Estimates for ideal, clean interfaces

compound  method  remark  W_sep [J/m2]
Fm-3m TaC(100) on Pnma BaI2(001)  estimated r2SCAN+rVV10  this method failed a lab check: work of separation  0.5
Nb2C(01−11) (anti-CdI2 structure) covered by RuAl(110)  estimated r2SCAN+rVV10  this method has passed no lab check, and failed one on pairs that react  4.2
I4122 CdAs2(110) on Pna21 BeSiN2(100)  estimated r2SCAN+rVV10  -  1
Cmcm V2B3(010) on I41/amd Zr9S2(001)  estimated r2SCAN+rVV10  -  4.7
I-42d CaGeN2(101) on P42/mnm GeO2(101)  estimated r2SCAN+rVV10  -  2.2
Pnma CoB(210) on Pnnm NiSb2(010)  estimated r2SCAN+rVV10  -  1.9
I-42d MgGeP2(100) on Pm-3m SrTiO3(100)  estimated r2SCAN+rVV10  -  0.8
Fm-3m Pd(111) on Pnna SnWO4(010)  estimated r2SCAN+rVV10  this method failed a lab check: work of separation  1.4